Learned estimates of DFT results:

| Crystal | Space group | Functional | Direct absorption edge (α = 10 μm⁻¹) [eV] |
|---|---|---|---|
| Sr$_{3}$CeTh$_{2}$P$_{6}$ | C2/m | ML-r2SCAN+rVV10 shifted to the HSE06 gap | 1.53 |
| LiNa2InF6 | Fm-3m | ML-r2SCAN+rVV10 shifted to the HSE06 gap | 8.49 |
| NaLaSiS$_{4}$ | P2$_{1}$ | ML-r2SCAN shifted to the HSE06 gap | 4.37 |
| CsInGa$_{2}$Br$_{8}$ | R$\bar{3}$ | ML-r2SCAN+rVV10 shifted to the HSE06 gap | 4.33 |
| NaSbOI4 | C2 | ML-r2SCAN+rVV10 shifted to the HSE06 gap | 2.22 |
| Rb$_{2}$KInCl$_{6}$ | P2$_{1}$/c | ML-r2SCAN+rVV10 shifted to the HSE06 gap | 5.94 |
| Ba$_{2}$ThPtO$_{6}$ | Fm$\bar{3}$m | ML-r2SCAN shifted to the HSE06 gap | 4.91 |
| C$_{8}$H$_{18}$N$_{2}$Tl | P$\bar{1}$ | ML-r2SCAN+rVV10 shifted to the HSE06 gap | 4.86 |
| Cu3W2O9 | Pnma | ML-r2SCAN shifted to the HSE06 gap | 3.85 |
| NdCe$_{2}$UO$_{8}$ | Pmmm | ML-r2SCAN+U shifted to the HSE06 gap | 2.85 |
| PbPa2O6 | P-3m1 | ML-r2SCAN shifted to the HSE06 gap | 4.43 |
| TaBr2Cl2 | Immm | ML-r2SCAN+rVV10 shifted to the HSE06 gap | 3.16 |
| C16H13ClO2S | Cc | ML-r2SCAN+rVV10 shifted to the HSE06 gap | 3.73 |
| SrBiGaB2O7 | Cmm2 | ML-r2SCAN shifted to the HSE06 gap | 5.40 |
| K$_{3}$BiSe$_{3}$ | P2$_{1}$3 | ML-r2SCAN+rVV10 shifted to the HSE06 gap | 2.98 |
| BaSrPrNbO$_{6}$ | P2$_{1}$ | ML-r2SCAN+rVV10 shifted to the HSE06 gap | 5.28 |